Rough figures, taken from calculations and perturbed at random

According to approximate HSE06, Cd on Ga's site next to Mn on Ga's site in wurtzite GaN [P63mc] has an ε(0/+1) − E_v of 0.77 eV.